Estimated by a model fitted to DFT

## trigonal TiTe2 (0001)/scheelite CaWO4 (112) interface
ML-r²SCAN+rVV10 results
remark: this method failed a lab check: work of separation
separation work: 0.25 J/m2

## hexagonal FeSn (20-21)/orthorhombic Nb2C (100) interface
ML-r²SCAN+rVV10 results
separation work: 2.58 J/m2

## α-Pt2Si (100)/cubic RuSi (110) interface
ML-r²SCAN+rVV10 results
remark: this method failed a lab check: work of separation
separation work: 3.22 J/m2

## HfSiO4 (100) (zircon type) with a Ca (001) overlayer
ML-r²SCAN+rVV10 results
remark: this method failed a lab check: a work of adhesion's change between two substrates
ideal work of separation (W_sep): 1.26 J/m2

## tetragonal Cr5B3 (101)/CsCl-type HoHg (100) interface
ML-r²SCAN+rVV10 results
separation work: 3.93 J/m2

## hexagonal TiB2 (10-12)/orthorhombic V3B4 (001) interface
ML-r²SCAN+rVV10 results
separation work: 5.48 J/m2

## V(110) on CeO2(111) (fluorite structure)
ML-r²SCAN+rVV10 results
remark: this method failed a lab check: a work of adhesion's change between two substrates
ideal work of separation (W_sep): 3.47 J/m2

## orthorhombic YAlO3 (001)/cubic InP (110) interface
ML-r²SCAN+rVV10 results
separation work: 0.87 J/m2

## tetragonal Th2N2Te (101)/tetragonal BaTiO3 (100) interface
ML-r²SCAN+rVV10 results
separation work: 2 J/m2

## I-4 BAsO4(100) on Fm-3m SrTe(100)
ML-r²SCAN+rVV10 results
separation work: 0.43 J/m2

## hexagonal Mg (0001)/tetragonal CuAu (110) interface
ML-r²SCAN+rVV10 results
separation work: 2.61 J/m2

## orthorhombic GeSe (100)/cubic CdTe (110) interface
ML-r²SCAN+rVV10 results
separation work: 0.26 J/m2

## cubic SrPd2 (100)/orthorhombic InBr (010) interface
ML-r²SCAN+rVV10 results
remark: this method failed a lab check: work of separation
separation work: 1.51 J/m2

## Fm-3m Rh(110) on Pnma Ru4Si3(001)
ML-r²SCAN+rVV10 results
separation work: 4.43 J/m2

## rhombohedral MoB2 (10-14)/hexagonal Ti (10-10) interface
ML-r²SCAN+rVV10 results
separation work: 5.14 J/m2

## γ′-Cu3Al (100)/B2 YAg (111) interface
ML-r²SCAN+rVV10 results
separation work: 2.58 J/m2

## orthorhombic Ca2Ge (100)/rhombohedral AlF3 (10-11) interface
ML-r²SCAN+rVV10 results
separation work: 1.14 J/m2

## fcc Al (110)/1T'-MoTe2 (001) interface
ML-r²SCAN+rVV10 results
separation work: 0.63 J/m2

## Fm-3m Al(100) on P4/mbm Nb3B2(111)
ML-r²SCAN+rVV10 results
separation work: 3.79 J/m2

## Pm-3m HfIr3(100) on I4/mmm TiAl3(001)
ML-r²SCAN+rVV10 results
separation work: 6.71 J/m2

## body-centered tetragonal In (101)/tetragonal Co2B (110) interface
ML-r²SCAN+rVV10 results
separation work: 3.07 J/m2

## cubic SrSe (100)/cubic PbS (100) interface
ML-r²SCAN+rVV10 results
separation work: 0.9 J/m2

## rhombohedral NiS (11-20)/trigonal Ti2O (01-11) interface
ML-r²SCAN+rVV10 results
separation work: 3.02 J/m2

## hexagonal Hf5Ge3 (10-10)/tetragonal Y2BiO2 (001) interface
ML-r²SCAN+rVV10 results
separation work: 2.62 J/m2

## tetragonal WB (112)/cubic NaF (100) interface
ML-r²SCAN+rVV10 results
remark: this method failed a lab check: work of separation
separation work: 0.69 J/m2

## cubic HfRu (100)/triclinic HfZrO4 (110) [baddeleyite (110)] interface
ML-r²SCAN+rVV10 results
remark: this method failed a lab check: work of separation
separation work: 2.3 J/m2

## β-W (110)/fluorite-type PrH2 (110) interface
ML-r²SCAN+rVV10 results
separation work: 2.83 J/m2

## hexagonal Ta2GaC (0001)/hexagonal Tc (0001) interface
ML-r²SCAN+rVV10 results
separation work: 5.57 J/m2

## bcc V (100)/cubic PbTe (100) interface
ML-r²SCAN+rVV10 results
remark: this method failed a lab check: work of separation
separation work: 2.02 J/m2

## cubic PbTe (100)/cubic FeSi (100) interface
ML-r²SCAN+rVV10 results
separation work: 1.68 J/m2

## tetragonal Hf3Si2 (111)/monoclinic CuAl (10-1) interface
ML-r²SCAN+rVV10 results
separation work: 3.21 J/m2

## hexagonal PbI2 (0001)/tetragonal Sr3Ti2O7 (001) interface
ML-r²SCAN+rVV10 results
separation work: 0.25 J/m2